Task: estimate the ML-DFT-r2SCAN result for Pd3MgY2Ge4 (space group P-4m2, tetragonal).
Answer: fraction of incident sunlight absorbed by an opaque specimen 42.6 %

Q: What does ML-DFT-r2SCAN give for Zn2Ge (space group Pnma, orthorhombic)?
A: The fraction of incident sunlight absorbed by an opaque specimen is 36.6 %.

Q: What does ML-DFT-r2SCAN give for Bi2Ag3Pt2 (space group C2/m, monoclinic)?
A: The fraction of incident sunlight absorbed by an opaque specimen is 37.8 %.

Task: estimate the ML-DFT-r2SCAN result for Hf4ZnMn (space group P4/mmm).
Answer: fraction of incident sunlight absorbed by an opaque specimen 45.2 %

Q: What does ML-DFT-r2SCAN give for Sc4RhAl (space group F-43m)?
A: The fraction of incident sunlight absorbed by an opaque specimen is 43.0 %.

Q: What does ML-DFT-r2SCAN give for NiRhTiSi (space group I-4m2, tetragonal)?
A: The fraction of incident sunlight absorbed by an opaque specimen is 45.9 %.

Task: estimate the ML-DFT-r2SCAN result for SnYBa2O (space group F-43m, cubic).
Answer: fraction of incident sunlight absorbed by an opaque specimen 59.8 %

Q: What does ML-DFT-r2SCAN give for Cu3Mn3Ta2Ge4 (space group P6_3/mmc, hexagonal)?
A: The fraction of incident sunlight absorbed by an opaque specimen is 44.5 %.

Q: What does ML-DFT-r2SCAN give for TaIrAu2 (space group I4/mmm)?
A: The fraction of incident sunlight absorbed by an opaque specimen is 44.6 %.

Task: estimate the ML-DFT-r2SCAN result for IrSc3As (space group Pm-3m, cubic).
Answer: fraction of incident sunlight absorbed by an opaque specimen 49.1 %

Q: What does ML-DFT-r2SCAN give for ZrPd2In6 (space group P-3m1, trigonal)?
A: The fraction of incident sunlight absorbed by an opaque specimen is 32.3 %.

Q: What does ML-DFT-r2SCAN give for La2Rh4Sb3Bi (space group P-4m2, tetragonal)?
A: The fraction of incident sunlight absorbed by an opaque specimen is 47.8 %.